CaB2S4 (space group R-3) | ML-r²SCAN (remark: without LO-TO splitting) | highest phonon wavenumber at q = 0 (without LO–TO splitting): 939 1/cm
Am3BiO6 (space group R-3) | ML-r²SCAN (remark: without LO-TO splitting) | highest phonon wavenumber at q = 0 (without LO–TO splitting): 519 1/cm
monoclinic F2GeI2 (space group No. 15) | ML-r²SCAN (remark: without LO-TO splitting) | highest phonon wavenumber at q = 0 (without LO–TO splitting): 577 1/cm
monoclinic CdO8P2Ti (space group No. 12) | ML-r²SCAN (remark: without LO-TO splitting) | highest phonon wavenumber at q = 0 (without LO–TO splitting): 1200 1/cm
rhombohedral Ag2GeO6Te (space group No. 146) | ML-r²SCAN (remark: without LO-TO splitting) | highest phonon wavenumber at q = 0 (without LO–TO splitting): 681 1/cm
monoclinic GdGe2KO24V15 (space group No. 15) | ML-r²SCAN (remark: without LO-TO splitting) | highest phonon wavenumber at q = 0 (without LO–TO splitting): 682 1/cm
orthorhombic Hf2Pb3S7 (space group No. 62) | ML-r2SCANh (remark: without LO-TO splitting) | highest phonon wavenumber at q = 0 (without LO–TO splitting): 361 1/cm
orthorhombic B6Nb5 (space group No. 65) | ML-r²SCAN (remark: without LO-TO splitting) | highest phonon wavenumber at q = 0 (without LO–TO splitting): 755 1/cm
hexagonal CaNaP (space group No. 189) | ML-r2SCAN+rVV10 (remark: without LO-TO splitting) | highest phonon wavenumber at q = 0 (without LO–TO splitting): 288 1/cm
monoclinic N2S2Sc4Se (space group No. 12) | ML-r²SCAN (remark: without LO-TO splitting) | highest phonon wavenumber at q = 0 (without LO–TO splitting): 681 1/cm
NdYSc2O6 (space group Pmn21) | ML-PBEsol+U (remark: without LO-TO splitting) | highest phonon wavenumber at q = 0 (without LO–TO splitting): 663 1/cm
triclinic FFeSe (space group No. 2) | ML-r2SCAN+rVV10 (remark: without LO-TO splitting) | highest phonon wavenumber at q = 0 (without LO–TO splitting): 402 1/cm